1. Si28B4C31 (P-43m): ML-DFT (r2SCAN) electronic permittivity 6.65